# ML estimates for materials that may not exist

ML-r2SCAN+rVV10 with HSE06 band edges run on tetragonal Ca4As2O(001)/cubic Ge(110) stack, lattice match 2 finished: VBO (Ca4As2O − Ge) = -1.10 eV
ML-r2SCAN+rVV10 with HSE06 band edges run on I-42m Cu2ZnSiTe4(001) on Pna21 CdP2(100) finished: VBO (Cu2ZnSiTe4 − CdP2) = 0.38 eV
ML-r2SCAN+rVV10 with HSE06 band edges run on R-3c NaNO3(0001) on Fm-3m CeO2(111) finished: VBO (NaNO3 − CeO2) = -0.78 eV
ML-r2SCAN+rVV10 with HSE06 band edges run on cubic CeO2(111)/cubic AlAs(110) stack finished: VBO (CeO2 − AlAs) = -2.28 eV
ML-r2SCAN+rVV10 with HSE06 band edges run on Ia-3 Lu2O3(100) on P-3m1 CaMg2Bi2(10-11) finished: VBO (Lu2O3 − CaMg2Bi2) = -4.28 eV
ML-r2SCAN+rVV10 with HSE06 band edges run on tetragonal PbTiO3(100)/tetragonal Ca4As2O(101) stack finished: VBO (PbTiO3 − Ca4As2O) = -2.27 eV
ML-r2SCAN+rVV10 with HSE06 band edges run on rhombohedral Bi2Te2S(0001)/monoclinic SrSiO3(100) stack, lattice match 3 finished: VBO (Bi2Te2S − SrSiO3) = 1.87 eV
ML-r2SCAN+rVV10 with HSE06 band edges run on triclinic HfZrO4(001) [baddeleyite (001)]/tetragonal K2PdCl4(100) stack finished: VBO (HfZrO4 − K2PdCl4) = -1.30 eV
ML-r2SCAN+rVV10 with HSE06 band edges run on cubic Si(111)/CaFe2O4-type SrIn2O4(100) stack finished: VBO (Si − SrIn2O4) = 2.82 eV
ML-r2SCAN+rVV10 with HSE06 band edges run on Fm-3m Li2Se(111) on I-4 ZnGa2S4(100) finished: VBO (Li2Se − ZnGa2S4) = 2.85 eV
ML-r2SCAN+rVV10 with HSE06 band edges run on monoclinic BiO2(111)/cubic GaAs(111)B stack finished: VBO (BiO2 − GaAs) = -1.86 eV
ML-r2SCAN+rVV10 with HSE06 band edges run on Ruddlesden-Popper Ba2ZrS4(110)/HfO2(001) (Pbca) stack finished: VBO (Ba2ZrS4 − HfO2) = 2.43 eV
ML-r2SCAN+rVV10 with HSE06 band edges run on cubic BeS(110)/cubic ZnGa2O4(100) stack finished: VBO (BeS − ZnGa2O4) = 2.17 eV
ML-r2SCAN+rVV10 with HSE06 band edges run on cubic KZnF3(100)/trigonal SrSb2O6(11-20) stack finished: VBO (KZnF3 − SrSb2O6) = -0.16 eV
ML-r2SCAN+rVV10 with HSE06 band edges run on monoclinic ZrS3(001)/cubic BeSe(110) stack finished: VBO (ZrS3 − BeSe) = -0.43 eV
ML-r2SCAN+rVV10 with HSE06 band edges run on rhombohedral CaGa2As2(10-14)/cubic GaAs(100) stack finished: VBO (CaGa2As2 − GaAs) = 1.05 eV
ML-r2SCAN+rVV10 with HSE06 band edges run on orthorhombic CaSO4(001)/orthorhombic AlGaN2(010) [wurtzite (10-10)] stack finished: VBO (CaSO4 − AlGaN2) = -2.05 eV
ML-r2SCAN+rVV10 with HSE06 band edges run on Fm-3m SnTe(100) on Fm-3m NiO(100) finished: VBO (SnTe − NiO) = 1.65 eV
ML-r2SCAN+rVV10 with HSE06 band edges run on β-NaN3(01-12)/hexagonal MoTe2(0001) stack finished: VBO (NaN3 − MoTe2) = -0.96 eV
ML-r2SCAN+rVV10 with HSE06 band edges run on Pnma YScO3(100) on P42/mnm SnO2(100), fit 2 finished: VBO (YScO3 − SnO2) = 0.08 eV
ML-r2SCAN+rVV10 with HSE06 band edges run on tetragonal MgH2(110)/tetragonal AlInAs2(100) [zincblende (110)] stack finished: VBO (MgH2 − AlInAs2) = -2.57 eV
ML-r2SCAN+rVV10 with HSE06 band edges run on cubic ZnS(110)/orthorhombic Mg2SiO4(010) stack finished: VBO (ZnS − Mg2SiO4) = 2.08 eV
ML-r2SCAN+rVV10 with HSE06 band edges run on orthorhombic CaB2O4(001)/rhombohedral Ca2PI(10-14) stack finished: VBO (CaB2O4 − Ca2PI) = -3.53 eV
ML-r2SCAN+rVV10 with HSE06 band edges run on orthorhombic In4Te3(010)/cubic FeSi(110) stack finished: VBO (In4Te3 − FeSi) = 0.44 eV